Compound  Method  Remark  n-type Schottky barrier height [eV]
CrP2 on GaN(10-10)  ML-r2SCAN with HSE06 band edges  this method failed a lab check  0.8
Ti3Ir on c-BN(110)  ML-r2SCAN with HSE06 band edges  this method failed a lab check  3.3